Estimates, from a fitted model

# ML-estimated band gap [electron volts]; ML-estimated Young's modulus [GPa]; ML-estimated volume per atom [Å³ per atom]; ML-estimated heat conductivity [W/(m K)]
Ga0.1In0.9P0.2As0.8 is 0.69, 76, 27, 6.3
NiHf2Sm2Sr3O11 is 3.69, 196, 13.6, 1.86
cubic Al0.9Ga0.1As (#216) is 2.23, 105, 23, 22.6
orthorhombic CoMnNd2O6 (#62) is 1.27, 171, 11.5, 2.55
Rb2DyCl4 is 1.76, 22.8, 33, 2.63
CoFeS3O8 is 3.14, 65, 13.1, 2.49
orthorhombic BiCoCsS3 (#63) is 1.01, 34.3, 28, 0.78
TlRbP2Se8 is 1.98, 21.0, 29, 0.57
Bi2Sr3Te2Se4 is 0.72, 56, 31, 0.64
TiS1.11Se0.89 is 0.39, 60, 20, 3.92
Zn0.6Mg0.4Ga2O4 is 4.67, 218, 10.4, 7.8
Cr2Se9VY2 is 0.48, 69, 22, 1.17
Mg0.08CuNi0.92C4N4 is 2.66, 29.1, 16.7, 3.36
InHgAgTe3 is 0.67, 37.3, 33, 0.63
Ga3Rb3Ge7Se20 is 2.28, 35.1, 28, 0.67
Na3ZnBi0.9Sc0.1Se4 is 1.61, 37.6, 25, 0.53
Pt3CaO4 is 0.36, 166, 12.0, 9.9
Ga0.26In0.74As0.7Sb0.3 is 0.35, 72, 28, 4.88
AgGa3Cs2Se6 is 2.05, 30.2, 31, 0.54
Sm1.96La0.04O3 is 4.95, 148, 15.5, 2.68
B0.98O0.02 is 1.79, 414, 7.5, 61
GaHg2NaSe4 is 1.61, 33.3, 27, 0.61
Ta5PrS14 is 1.02, 81, 21, 1.29
CdNb2Ba3Cl2O16 is 3.87, 59, 15.3, 1.20
As4Ga7P3 is 1.94, 123, 22, 18.1
CuAgSeO is 0.95, 37.1, 16.6, 0.93
RhS0.9Se0.1F is 1.32, 80, 15.2, 4.71
CuNCl3F2 is 2.68, 17.3, 19.8, 1.27
Al4ZnSe7 is 3.40, 61, 24, 2.13
LuTi0.3V0.7O4 is 3.18, 156, 12.3, 3.56
SnZn2Se4 is 1.77, 54, 25, 2.41
Na4GeS4 is 3.31, 30.9, 23, 1.40